Estimated by a model fitted to DFT

estimated r2SCAN meta-GGA gives V_C-mediated Li_C diffusion in 3C-SiC (F4̄3m) (+1 charge state) a migration barrier of 4.53 eV. ML-estimated r2SCAN meta-GGA predicts that V_Al-mediated Ag_Al diffusion in AlAs (-5 charge state) has a migration barrier of 1.81 eV.